ML estimates for possibly hypothetical materials (not calculations).

Calculations on CsCl-type NdHg(100) on top of orthorhombic Ag3PS4(010), coincidence cell 2 with ML-r²SCAN+rVV10 with HSE06 band edges (remark: this method failed a lab check; 4f levels left out) yield a Schottky barrier Φn of 1.0 eV. Calculations on Zn3YP3 [Pnma, No. 62] with ML-r²SCAN yield a low-frequency dielectric constant of 25. Calculations on P-6m2 TaN(10-10) on Pbcn CaB2O4(001) with ML-r²SCAN+rVV10 with HSE06 band edges (remark: this method failed a lab check) yield a Schottky barrier Φn of 4.0 eV. Calculations on zinc metavanadate (ZnV2O6) [Pbca, No. 61] with ML-r²SCAN+U yield a shear elastic modulus of 52 GPa. Calculations on NbMg on an a-HfO2 substrate with ML-r²SCAN (remark: a learned potential made the glass) yield an unrelaxed work of adhesion of 2.0 J m⁻². With ML-r²SCAN, we obtain for amorphous S69Sc31 oxide (remark: a learned potential made the glass) an energy of formation of -2.6 eV per atom. Calculations on amorphous Sn14Al14Se72 with ML-r²SCAN with HSE06's shift (remark: a learned potential made the glass; this method failed a lab check) yield an estimated Tauc bandgap Eg of 1.2 eV. With ML-r²SCAN, we obtain for Nb solute in Au at 550 K a Gibbs free energy of grain boundary segregation of -0.2 eV. Calculations on Fe67B21Mo6Y6 glass with ML-r²SCAN (remark: a learned potential made the glass; the modulus is about 15% above a fully relaxed glass's) yield a modulus of elasticity in tension of 151 GPa. Calculations on hexagonal NiSb(0001)/cubic TiC(100) with ML-r²SCAN+rVV10 (remark: this method failed a lab check) yield an interfacial work of separation of 3.0 J m⁻². With ML-r²SCAN, we obtain for crystalline WZrN2 on an a-SiO2 substrate (remark: a learned potential made the glass) an unrelaxed work of adhesion of 0.8 J m⁻². With ML-r²SCAN, we obtain for SnMg2S4 [P-1, No. 2] an estimated band gap Eg of 1.6 eV.